* Sr$_{2}$(NO$_{3}$)(OH)$_{3}$ in P$\bar{6}$2m, sodium atom occupying a strontium lattice site: ML-DFT-HSE06 (remark: further charges may be stable) acceptor level (0/-) above E$_{v}$ 1.00 eV
* SbSF in P2$_{1}$/m, antimony antisite on the sulfur site: ML-DFT-HSE06 (remark: further charges may be stable) acceptor level (0/-) above E$_{v}$ 1.32 eV
* alpha-aluminum arsenate, chlorine atom occupying an oxygen lattice site: ML-DFT-HSE06 (remark: further charges may be stable) acceptor level (0/-) above E$_{v}$ 4.23 eV
* RhSiAsP in P2$_{1}$, phosphorus vacancy defect: ML-r2SCAN with HSE06 band edges (remark: further charges may be stable) acceptor level (0/-) above E$_{v}$ 0.49 eV
* K$_{2}$CO$_{3}$ (potassium carbonate) in C2/c, chlorine atom occupying an oxygen lattice site: ML-r2SCAN with HSE06 band edges (remark: further charges may be stable) acceptor level (0/-) above E$_{v}$ 3.51 eV
* Ga$_{2}$O$_{3}$ (gallium oxide) in C2/m, erbium atom occupying a gallium lattice site: ML-DFT-HSE06 (remark: further charges may be stable; 4f levels left out) acceptor level (0/-) above E$_{v}$ 4.86 eV
* CdP4 in P21/c, C on P's site: ML-DD-RSH-CAM (remark: further charges may be stable) acceptor level (0/-) above E$_{v}$ 0.01 eV
* Cu$_{2}$GaBS$_{4}$ in I$\bar{4}$, silicon atom occupying a boron lattice site: ML-r2SCAN with HSE06 band edges (remark: further charges may be stable) acceptor level (0/-) above E$_{v}$ 2.26 eV
* PbY2Te4 in Pnma, Mg on Y's site: ML-r2SCAN+rVV10 with HSE06 band edges (remark: further charges may be stable) acceptor level (0/-) above E$_{v}$ 0.00 eV
* Ag$_{2}$MgSnS$_{4}$ in I$\bar{4}$2m, silver vacancy defect: ML-DFT-HSE06 (remark: further charges may be stable) acceptor level (0/-) above E$_{v}$ 0.18 eV
* Ga$_{5}$Au$_{3}$S$_{9}$ in P2$_{1}$/c, nitrogen atom occupying a sulfur lattice site: ML-DFT-HSE06 (remark: further charges may be stable) acceptor level (0/-) above E$_{v}$ 0.35 eV
* Ti$_{2}$Ir$_{2}$BiAs in Pm, germanium atom occupying an arsenic lattice site: ML-DFT-HSE06 (remark: further charges may be stable) acceptor level (0/-) above E$_{v}$ 0.02 eV